Estimated by a model fitted to DFT

| Formula | Symmetry | System | Functional | Remark | Donor level (+/0) above Ev [eV] |
|---|---|---|---|---|---|
| 4H-silicon carbide | P6_3mc | complex of a F-for-Si substitution and an O-for-C substitution | ML-HSE06 | shallow levels aren't counted | 2.01 |